Estimates, from a fitted model

# ML-estimated formation enthalpy [eV per atom]; ML-estimated average volume per atom [Å³]; ML-estimated microhardness [GPa]; ML-estimated melting temperature [kelvins]; ML-estimated bulk modulus B [GPa]
LaCsO3 -2.46, 19.25, 3.34, 1499, 60
HoBrO -3.29, 19.86, 2.77, 1703, 47
Sb3Ni2 -0.26, 19.02, 4.70, 1156, 110
Cu2CsO4 -0.89, 16.68, 3.75, 1064, 44
NbYb3SeS3Cl6 -2.00, 24.1, 2.22, 1113, 34
Si0.038Ge0.912Se -0.28, 23.5, 1.47, 821, 34
HfAl2.39Zn0.61 -0.43, 16.93, 4.60, 1596, 110
K2H2SeO5 -1.42, 14.63, 0.95, 664, 23
Cu12Te13Si4 -0.19, 23.8, 3.11, 1025, 50
Mn2Pr -0.04, 19.41, 3.58, 1240, 61
Co6.1Mo6.9 -0.04, 13.07, 9.7, 1673, 250
OI2 -0.15, 28.6, 1.42, 479, 16
TlCl3 -0.82, 28.7, 0.464, 437, 13
Mn2K2Ge2Se9 -0.71, 28.1, 1.54, 889, 20
GaTeBr -0.73, 31.4, 1.15, 851, 20
Mg23Y6 -0.08, 25.1, 1.63, 999, 42